Rough figures, taken from calculations and perturbed at random

With approximate HSE06, we obtain for a vacant indium site beside lithium in place of one zinc atom in crystalline InGaZnO4, with Ga and Zn ordered in rows (remark: Li_Zn–v_In can rearrange into a lower defect) a fixed-charge binding energy for Li_Zn(-1) + v_In(-2) → Li_Zn–v_In(-3) of -0.66 eV. With approximate HSE06, we obtain for the first-neighbour pair formed by the Be-on-Si substitution and one Mg atom in place of a host Si atom in 4H-SiC a transition level above valence band (-2/-3) of 1.32 eV. Calculations on the S monovacancy next to the S monovacancy in bulk 2H-MoS2 with approximate HSE06 (remark: v_S–v_S(-3) has its parts in two layers; v_S–v_S(-4) has its parts in two layers; v_S–v_S(-4) may not be converged; at or just beyond a band edge in HSE06) yield a -3/-4 ionization level above the VBM of 1.82 eV. With approximate HSE06, we obtain for the Cu_Zn-Sn_Zn complex in wurtzite ZnO (P63mc) a pair binding energy for a Fermi level at the conduction band's bottom of 0.7 eV. Calculations on the nearest-neighbour pair of a vacancy on the O sublattice and substitutional F on the O site in quartz-type GeO2 with approximate HSE06 (remark: F_O–v_O(+3) may not be converged) yield a thermodynamic +3/+1 level above the valence band of 2.13 eV. With approximate r2SCAN, we obtain for P_i^+1 in zinc-blende ZnSe a migration energy (in all three dimensions) of 0.71 eV. With approximate HSE06, we obtain for La on Hf's site next to Sr on Hf's site in monoclinic HfO2 (remark: the host may rearrange around La_Hf–Sr_Hf(0); the host may rearrange around Sr_Hf(0)) a binding energy in the neutral charge state of 0.7 eV. Calculations on the H interstitial adjacent to the Sn-on-Ge substitution in SiGe, ordered as zinc blende (the real alloy is random) with approximate HSE06 (remark: Sn_Ge–H_i(+1) can rearrange into a lower defect) yield a transition level above valence band (+1/-1) of 0.19 eV.